| crystal | theory | work of separation without relaxation [J/m^2] |
|---|---|---|
| NbN(100) contact to 1L-GeS | ML-r²SCAN+rVV10 | 1.68 |
| Cr(110) contact to 1L-MoSe₂ | ML-r²SCAN+rVV10 | 1.64 |
| Y(10-10) contact to 1L-SnS₂ | ML-r²SCAN+rVV10 | 8.66 |
| Pd(100) contact to 1L-BiOBr | ML-r²SCAN+rVV10 | 0.80 |